Estimates for ideal, clean interfaces

1. WSi2(001)/V2C(111) interface: estimated r²SCAN+rVV10 work of separation (WoS) 4.12 J m-2
2. Cr5B3(101)/Rh2O3(100) interface: estimated r²SCAN+rVV10 (remark: this method failed a lab check: work of separation) work of separation (WoS) 3.97 J m-2
3. Pnnm PtO2(100) on P63/mmc GaS(0001): estimated r²SCAN+rVV10 work of separation (WoS) 0.37 J m-2
4. MgRh2O4(100)/CaSe(100) interface: estimated r²SCAN+rVV10 work of separation (WoS) 1.89 J m-2
5. NaYS2(10-14)/HfO2(010) [Pbca] interface: estimated r²SCAN+rVV10 work of separation (WoS) 0.99 J m-2
6. NdHg(111)/TaSi2(0001) interface: estimated r²SCAN+rVV10 work of separation (WoS) 2.54 J m-2
7. MgI2(01-11)/SrP(10-10) interface: estimated r²SCAN+rVV10 work of separation (WoS) 1.03 J m-2
8. Be(0001) on W5Si3(101) (W5Si3 structure): estimated r²SCAN+rVV10 (remark: this method has passed no lab check, and failed one on pairs that react) interfacial cleavage energy 3.36 J m-2
9. V(110)/SrZrN2(10-14) interface: estimated r²SCAN+rVV10 (remark: this method failed a lab check: work of separation) work of separation (WoS) 2.2 J m-2
10. Pm-3m Ti3AlN(100) on Pm-3m LaZn(110): estimated r²SCAN+rVV10 work of separation (WoS) 2.15 J m-2
11. NbIr(100)/Ag(100) interface: estimated r²SCAN+rVV10 work of separation (WoS) 3.15 J m-2
12. BeS(110)/Si2N2O(010) interface: estimated r²SCAN+rVV10 work of separation (WoS) 1.93 J m-2